Rough figures, taken from calculations and perturbed at random.

The short answer is that the approximate r²SCAN charge-state transition level (3+/2+) referenced to the VBM for substitutional tungsten on the indium site in IGZO (P2/m, an ordered alloy) (remark: W_In(+3) may not be converged) is about 1.7 eV.
According to approximate r²SCAN, the band offset shift (GaAs − Ge) for the oxygen interstitial defect at the interface formed by GaAs on the (001) face of germanium (1.55×10¹⁴ per cm²) (remark: a nearly equal site gives another shift) equals 0.05 eV.
For the segregation energy relative to bulk germanium of a substitutional Ga impurity (Ge or Si site) at the Ge-on-Si(001) interface (1.69×10¹⁴ per cm²), approximate HSE06 yields about 0.1 eV.
If approximate HSE06 is used for a defect pair of a carbon vacancy and a silicon vacancy in zincblende silicon carbide, the resulting charge-state transition level (0/-) referenced to the VBM is about 2.35 eV.
Turning to a defect pair of antisite boron on the nitrogen sublattice and substitutional silicon on the boron site in hexagonal boron nitride (remark: B_N–Si_B(-3) may not be converged), the approximate HSE06 charge-state transition level (-/3-) under the CBM amounts to -0.25 eV.
Approximate HSE06 with spin–orbit coupling conduction band offset ΔE_c (positive if lower in Zn0.8125Cd0.1875Se) for Zn0.8125Cd0.1875Se/ZnS0.6875Te0.3125 on GaAs(110): 0.07 eV.
Modelling the a-ZrO2/crystalline V3Ti interface (remark: a learned potential made the glass) with approximate r²SCAN, one finds that the W_sep (unrelaxed) is about 4.26 J m-2.
With exchange and correlation described by approximate PBE0, the charge-state transition level (6+/4+) referenced to the VBM for substitutional carbon on the oxygen site in sapphire (alumina) (remark: C_O(+6) may not be converged; C_O(+4) may not be converged) is about 1.9 eV.
Going by approximate r2SCAN with HSE06 band edges, the Schottky barrier height for holes for a film of La5Si3 on In2AsP(110) (remark: this method failed its lab check) should be 0.63 eV.
System: MoSTe on WSTe (remark: this method failed a lab check: barrier for holes); functional: approximate r2SCAN+rVV10 with HSE06 band edges; valence band offset ΔE_v (positive if lower in MoSTe): about 0.35 eV.
If approximate HSE06 with spin–orbit coupling is used for substitutional In on Si site 1 (3 Ge and 1 Si neighbors) in layer 2 of the a-Ti0.50(Si,Ge)0.50/Si0.5Ge0.5 interface (sample 10), the resulting electron Schottky barrier shift Δφ_Bn is 0.11 eV.
If you need the pairing energy for E_F = E_v + E_g/2 (energy released on pairing) for a defect pair of substitutional silicon on the gallium site and substitutional tin on the indium site in CuAu-I ordered InGaAs2 (P-4m2, an ordered alloy), approximate HSE06 gives about -0.30 eV.
For a system consisting of a defect pair of substitutional aluminum on the hafnium site and a fluorine interstitial defect in monoclinic hafnium oxide (remark: Al_Hf–F_i(0) can rearrange into a lower defect; Al_Hf–F_i can rearrange into a lower defect; the host may rearrange around F_i(0); F_i can rearrange into a lower defect), the approximate HSE06 pairing energy for neutral pair from neutral constituents (energy released on pairing) is 1.99 eV.
